Calculated results with some random noise added

approximate HSE06 gives Al on C's site next to O on C's site in diamond a charge-neutral pair binding energy of 5.61 eV.
approximate HSE06 gives a carbon atom occupying a nitrogen site next to a gallium atom occupying an aluminum site in wurtzite AlN a binding energy for all-neutral constituents of 0.07 eV.
approximate HSE06 predicts that a N_O substitution beside substitutional Ga on the Mg sublattice in rock-salt MgO has a pair binding energy for a Fermi level at the conduction band's bottom of -0.28 eV.
approximate HSE06 predicts that the nearest-neighbour pair of a single Sc atom replacing Ga and substitutional P on the N site in wurtzite GaN [P63mc] (remark: P_N–Sc_Ga(+6) can rearrange into a lower defect; P_N–Sc_Ga(+6) may not be converged) has an energy released by the reaction P_N(+1) + Sc_Ga(0) + 5 h⁺ → P_N–Sc_Ga(+6) of 0.24 eV.
approximate HSE06 gives a vacant Al site and Cl on the O sublattice on neighbouring sites in α-Al2O3 (remark: Cl_O–v_Al can rearrange into a lower defect; the host may rearrange around Cl_O(-1); v_Al can rearrange into a lower defect) a Fermi-level-dependent binding energy at the conduction band's bottom of 2.27 eV.
approximate HSE06 predicts that a complex of a Ge_Si substitution and substitutional Ge on the Si sublattice in beta-Si3N4 [P63/m] (remark: Ge_Si–Ge_Si(-4) has rearranged away from the named sites; Ge_Si–Ge_Si(-4) may not be converged; some electrons of Ge_Si–Ge_Si(-4) may be the host's own) has a binding energy (positive if they attract) (Ge_Si(-2) + Ge_Si(-2) → Ge_Si–Ge_Si(-4)) of -1.08 eV.
approximate HSE06 gives a single Ti atom replacing Hf immediately neighbouring N occupying one O site in HfSiO4 [I41/amd] a fixed-charge binding energy (q = -1) of 0.6 eV.
approximate HSE06 predicts that a complex of substitutional Al on the Zr sublattice and a Mg atom occupying a Zr site in monoclinic ZrO2 (remark: the host may rearrange around Al_Zr–Mg_Zr(0)) has a neutral binding energy of 0.91 eV.
approximate HSE06 gives phosphorus on the carbon site paired with the silicon vacancy in 4H-SiC (remark: P_C–v_Si(0) can rearrange into a lower defect; P_C–v_Si can rearrange into a lower defect; v_Si can rearrange into a lower defect) a binding energy for P_C(+1) + v_Si(-1) → P_C–v_Si(0) of 3.01 eV.
approximate HSE06 predicts that the Zn vacancy beside substitutional Cu on the Zn sublattice in zincite (ZnO) has a binding energy of the neutral pair of 0.15 eV.
approximate HSE06 gives a Cd_In substitution paired with substitutional Si on the In sublattice in zinc-blende InP [F-43m] a binding energy for all-neutral constituents of 1.53 eV.
approximate HSE06 gives a complex of an O_As substitution and a vacancy on the arsenic site in zinc-blende AlAs (remark: the host may rearrange around O_As–v_As(+2); O_As–v_As can rearrange into a lower defect) a binding energy (attraction positive) for O_As(+1) + v_As(+1) → O_As–v_As(+2) of 0.65 eV.
approximate HSE06 gives the Ga_Si-Cu_i complex in diamond cubic Si a binding energy (positive if they attract) (Ga_Si(-1) + Cu_i(+1) → Ga_Si–Cu_i(0)) of 0.96 eV.
approximate HSE06 predicts that Hf at a site normally held by Ge with one Si atom in place of a host Ge atom as its nearest neighbour in alpha-quartz GeO2 [P3121] has a complex binding energy, Hf_Ge(+1) + Si_Ge(0) → Hf_Ge–Si_Ge(+1) of 0.51 eV.
approximate HSE06 gives Ga in place of one Si atom beside Al replacing a Si atom in α-quartz SiO2 a neutral binding energy of 0.68 eV.
approximate HSE06 gives the nearest-neighbour configuration of the Mg-on-Ga substitution and a single O vacancy in β-Ga2O3 [C2/m] a binding energy (positive if they attract) (Mg_Ga(-1) + v_O(0) → Mg_Ga–v_O(-1)) of 0.63 eV.